| crystal | symmetry | case | theory | remark | result |
|---|---|---|---|---|---|
| AgGa5Se8 | P-42m | Ag vacancy | ML-r2SCAN+rVV10 with HSE06 band edges | further charges may be stable | (1-/0) acceptor level above the valence band 0.23 eV |
| MoPd3 | P63/mmc | - | ML-DFT (r2SCAN) | - | intrinsic resistivity at 300 K 34.6 μΩ cm |
| Ca3WO5Cl2 | Cmcm | - | ML-DFT (r2SCAN) | - | ΔH_f -2.94 eV atom⁻¹ |
| CdCoRhO4 | Imma | - | ML-r2SCAN+U | - | effective mass of electrons 0.82 m_0 |
| RbK3Cu12Se8 | R-3m | F on Se's site, in the growth that favours it most | ML-r2SCAN with HSE06 band edges | further charges may be stable | defect formation energy at mid-gap 2.17 eV |
| Ge17As3S80 glass | - | - | ML-r2SCAN with HSE06's shift | a learned potential made the glass; this method failed a lab check | predicted band gap energy by the Tauc method 2.44 eV |
| Nb5B3 | P63/mmc | - | ML-DFT (r2SCAN) | - | elastic shear modulus 141 GPa |
| P26Si16Se58 glass | - | - | ML-r2SCAN+rVV10 | a learned potential made the glass | formation energy relative to the pure elements -0.19 eV atom⁻¹ |
| Ca3Cu deposited on a-Al2O3 | - | - | ML-DFT (r2SCAN) | a learned potential made the glass | rigid work of separation 2.66 J m⁻² |
| K2SrCd2Se4 | C2/m | - | ML-hybrid DFT (HSE06) | - | predicted bandgap 2.30 eV |
| NiSb on top of InAlAs2(001) | - | - | ML-r2SCAN with HSE06 band edges | this method failed a lab check | n-type barrier height 0.63 eV |
| Pt3La deposited on a-SiO2 | - | - | ML-DFT (r2SCAN) | a learned potential made the glass | rigid work of separation 1.22 J m⁻² |
| Mg4MnTe5 | Immm | (001)-oriented surface | ML-DFT (r2SCAN) | - | surface energy σ 0.31 J m⁻² |
| interface of KTa0.75Sb0.25O3 with Sr0.5Pb0.5TiO3, coherently strained to (001)-oriented KTaO3 | - | - | an ML model of a dielectric-dependent hybrid with spin–orbit coupling | this method failed a lab check | CBO (second layer relative to the first layer) -0.17 eV |
| NaIn2SbTe2 | I-4m2 | - | ML-r2SCAN+rVV10 | - | effective mass of electrons 0.089 m_0 |
| La2ZnO4 | Cmce | Zn–La antisite pair, charge: 0 | ML-DFT (r2SCAN) | - | energy required to interchange two atoms on nearby lattice sites 2.93 eV |
| TiGeO4 | I-4 | (110)-oriented surface | ML-DFT (r2SCAN) | - | surface energy σ 0.91 J m⁻² |
| aluminium telluride | Imm2 | (010)-oriented surface, from the bulk band edges | ML-r2SCAN+rVV10 | - | ionization energy 5.34 eV |
| cuprite copper(I) oxide | - | N(O) | ML-r2SCAN with HSE06 band edges | further charges may be stable | (1-/0) acceptor level above the valence band 0.60 eV |
| PbBi3 | Cmcm | - | ML-r2SCAN+rVV10 | - | ħω_p 5.02 eV |
| ScB12 on top of diamond(111) | - | - | ML-DFT (r2SCAN) | - | interface energy 2.39 J m⁻² |
| interface of β-Al0.75In0.25GaO3 with β-Al1.5In0.25Ga0.25O3, coherently strained to (010)-oriented β-Al1.25In0.5Ga0.25O3 | - | - | an ML model of a dielectric-dependent hybrid with spin–orbit coupling | this method failed a lab check | CBO (second layer relative to the first layer) 0.45 eV |
| Cmcm YSi(111) on a P-3m1 BaMg2P2(0001) substrate, lattice match 2 | - | - | ML-r2SCAN+rVV10 | this method failed a lab check | work of separation W_sep 1.08 J m⁻² |
| a-SiO2/a-HfO2 interface with Rb–Ac oxide interlayer (cation ratio 75:25) | - | - | ML-DFT (r2SCAN) | a learned potential made the glass; this method failed a lab check; the HfO2 is largely crystalline | ΔV_T -1.819 V |